Estimates for ideal, clean interfaces

C2/m NbSb2(10-1) on Pm-3n Mo3Si(100); ML-estimated r2SCAN+rVV10; work of separation: 2.6 J/m²
P63/mmc V2AlC(0001) on Cmcm AgCuS(001); ML-estimated r2SCAN+rVV10 (remark: this method failed a lab check: work of separation); work of separation: 3.36 J/m²